Compound; Functional; Remark; Young's modulus E [GPa]
a-Te–Sn–Ca–Ga–O (27.1 at.% Te, 3.4 at.% Sn, 2.1 at.% Ca, 1.7 at.% Ga and 65.7 at.% O); ML-r²SCAN+rVV10; a learned potential made the glass; 49.0
amorphous Al59Hf18Mg17Si6 oxynitride with 8% N; ML-r²SCAN+rVV10; a learned potential made the glass; 147
a-Si–Al–Hf–O (14.8 at.% Si, 11.3 at.% Al, 9.2 at.% Hf and 64.8 at.% O); ML-r²SCAN+rVV10; a learned potential made the glass; 99
a-Sn–Zn–Sc–O (16.3 at.% Sn, 14.7 at.% Zn, 8.7 at.% Sc and 60.3 at.% O); ML-r²SCAN+rVV10; a learned potential made the glass; 120
a-BaBH (atomic ratio Ba:B:H = 67:25:8, density 2.265 g/cm³); ML-r²SCAN+rVV10; a learned potential made the glass; 25.7
amorphous Ga15Zn14Te71; ML-r²SCAN+rVV10; a learned potential made the glass; 24.6
a-Zn–Ti–Al–O (32.1 at.% Zn, 9.4 at.% Ti, 3.1 at.% Al and 55.5 at.% O); ML-r²SCAN+rVV10; a learned potential made the glass; 98
NiTaB amorphous alloy (atomic ratio Ni:Ta:B = 51:17:32); ML-DFT (r2SCAN); "a learned potential made the glass; the modulus is about 15% above a fully relaxed glass's"; 191